Machine-learning estimates, not calculations

Formula  Functional  Remark  Ideal work of separation [J/m^2]
cubic MgAu(111) with a tetragonal Mn$_2$Au(001) overlayer  ML-estimated r2SCAN+rVV10  -  2.41
rhombohedral Ga$_2$O$_3$(0001) with a rhombohedral Bi(01$\bar{1}$2) overlayer  ML-estimated r2SCAN+rVV10  this method failed a lab check: work of separation  0.64
Pm-3m Cu3Au(110) on I4/m Ti5Te4(100)  ML-estimated r2SCAN+rVV10  -  1.06
orthorhombic YGe(001) with a cubic YIr$_2$(110) overlayer  ML-estimated r2SCAN+rVV10  -  3.09
P4/mmm TiAl(101) on Pm-3m LaPd3(100)  ML-estimated r2SCAN+rVV10  -  3.95
hexagonal Re(0001) with a monoclinic Pt$_6$Si$_5$(001) overlayer  ML-estimated r2SCAN+rVV10  -  4.38
tetragonal Nb$_3$Si$_2$(110) with a tetragonal TaRu(110) overlayer  ML-estimated r2SCAN+rVV10  -  4.72
bct In(101) with a body-centered cubic K(110) overlayer  ML-estimated r2SCAN+rVV10  -  0.77
Pm-3m TmAu(110) on Pca21 ZrO2(110)  ML-estimated r2SCAN+rVV10  this method failed a lab check: work of separation  2.5
γ-KNO$_3$(11$\bar{2}$0) with a TiSi$_2$(001) (Fddd) overlayer  ML-estimated r2SCAN+rVV10  this method failed a lab check: work of separation  1.32
orthorhombic MgGeN$_2$(100) with a cementite-type Cr$_3$C(001) overlayer  ML-estimated r2SCAN+rVV10  this method failed a lab check: work of separation  3.72
C2/m Ni3Sn4(100) on Pnma IrSi(101)  ML-estimated r2SCAN+rVV10  -  2.88
tetragonal Sr$_4$P$_2$O(001) with a cubic V$_3$Si(100) overlayer  ML-estimated r2SCAN+rVV10  this method failed a lab check: work of separation  2.16
tetragonal Ti$_3$Ge(110) with a hexagonal Nb$_5$N$_6$(10$\bar{1}$2) overlayer  ML-estimated r2SCAN+rVV10  -  4.06
hexagonal YB$_2$(10$\bar{1}$1) with a cubic YB$_{12}$(110) overlayer  ML-estimated r2SCAN+rVV10  -  3.65
R-3m NiBr2(0001) on P-3m1 Nd2O2Se(01-11)  ML-estimated r2SCAN+rVV10  -  0.37
Pm-3m TmAu(111) on R-3m SrSn2As2(0001)  ML-estimated r2SCAN+rVV10  -  1.57
tetragonal Ti$_5$Si$_4$(100) with a cubic LaZn(111) overlayer  ML-estimated r2SCAN+rVV10  -  2.86
face-centered cubic Al(100) with a tetragonal YB$_4$(110) overlayer  ML-estimated r2SCAN+rVV10  -  2.7
film of Pt(111) on Na$_2$O(110)  ML-estimated r2SCAN+rVV10  this method failed a lab check: a work of adhesion's change between two substrates  1.3
cubic ZrO$_2$(111) with a cubic Mo$_3$Ga(111) overlayer  ML-estimated r2SCAN+rVV10  this method failed a lab check: work of separation  1.99
Pnma PdSi(101) on R-3c AlF3(10-11)  ML-estimated r2SCAN+rVV10  this method failed a lab check: work of separation  0.39
orthorhombic InGaN$_2$(110) [wurtzite (10-10)] with a cubic V$_3$Si(111) overlayer  ML-estimated r2SCAN+rVV10  this method failed a lab check: work of separation  3.49
Fm-3m BaO(100) on P213 ZrOS(100)  ML-estimated r2SCAN+rVV10  -  2.09
orthorhombic BeSiN$_2$(100) with a cubic TaIr$_3$(111) overlayer  ML-estimated r2SCAN+rVV10  this method failed a lab check: work of separation  3.82
film of Ce(111) on Mg-terminated MgB$_2$(0001)  ML-estimated r2SCAN+rVV10  this method has passed no lab check, and failed one on pairs that react  2.01
L12 TmIn$_3$(100) with a cubic LaMg$_2$(100) overlayer  ML-estimated r2SCAN+rVV10  -  2.13
tetragonal BaSe$_3$(001) with a cubic SrO(100) overlayer  ML-estimated r2SCAN+rVV10  -  0.41
CaCu5-type YCo$_5$(0001) with a tetragonal WSi$_2$(001) overlayer  ML-estimated r2SCAN+rVV10  -  4.57
cubic LuPd(110) with a tetragonal Y$_2$BiO$_2$(101) overlayer  ML-estimated r2SCAN+rVV10  -  1.9
trigonal AgScSe$_2$(10$\bar{1}$2) with a trigonal IrGe$_4$(10$\bar{1}$0) overlayer  ML-estimated r2SCAN+rVV10  this method failed a lab check: work of separation  0.97
Pmmn Cu3Al(001) on Fm-3m YP(100)  ML-estimated r2SCAN+rVV10  -  1.99